crystal, space group, case, functional, remark, result
In0.5625Al0.125Ga0.3125P/AlAs0.875P0.125 on GaAs(001), -, -, ML-HSE06 + SOC, this method failed a lab check, valence band lineup (first layer measured from the second layer) 0.1 eV
Ba4Cu3O6Se, "Im-3m, no. 229", -, ML-r2SCAN, -, E_form -2.0 eV per atom
YRuRh2C, "P4/mmm, no. 123", -, ML-r2SCAN, -, bare plasma frequency ω_pl 3.9 eV
Ti2MnLa3, "P63/mmc, no. 194", (21-30)-oriented surface, ML-r2SCAN, -, work function Φ 2.8 eV
In0.3125Ga0.6875P/Al0.125Ga0.875As0.25P0.75 on GaAs(001), -, -, ML-HSE06 + SOC, this method failed a lab check, valence band lineup (first layer measured from the second layer) -0.1 eV
Er12Os7, "P-3, no. 147", -, ML-r2SCAN, -, bare plasma frequency ω_pl 1.7 eV
amorphous SiO2/HfO2 stack with an oxide layer whose cations are 50% dysprosium and 50% tin, -, -, ML-r2SCAN, a learned potential made the glass; this method failed a lab check; the HfO2 is largely crystalline, V_t shift -0.20 V
amorphous SiO2/HfO2 stack with an oxide layer whose cations are 50% europium and 50% lanthanum, -, -, ML-r2SCAN, a learned potential made the glass; this method failed a lab check; the HfO2 is largely crystalline, V_t shift -0.55 V
amorphous SiO2/HfO2 stack with an oxide layer whose cations are 75% promethium and 25% niobium, -, -, ML-r2SCAN, a learned potential made the glass; this method failed a lab check; the HfO2 is largely crystalline, V_t shift -0.40 V
C7H13N5, P-1, at 300 K, ML-r2SCAN, -, lattice contribution to thermal conductivity in the isotopically pure limit 1.7 W/(m K)
Nd2O2Te, "I4/mmm, no. 139", "neutral vacant Te site, Te-rich growth conditions", ML-r2SCAN, -, formation enthalpy 4.1 eV
"amorphous nickel-strontium (51 at.% Ni and 49 at.% Sr, density 2.252 g/cm³)", -, -, ML-r²SCAN+rVV10, a learned potential made the glass, ΔE_form 0.1 eV per atom
LaScAg2Sn2, "P3m1, no. 156", -, ML-HSE06, -, estimated band gap 0.0 eV
Mo(110)–SrSnO3(001) (orthorhombic perovskite type) interface, -, -, ML-r²SCAN+rVV10 with HSE06 band edges, -, Schottky barrier Φ_n -0.2 eV
RhGa2VO6, R3, at 300 K, ML-r²SCAN+U, -, lattice contribution to thermal conductivity in the isotopically pure limit 10 W/(m K)
glassy Ti15.4Si13Y5.8O65.7, -, -, an ML model of a learned potential, -, dens. 3.6 g/cm3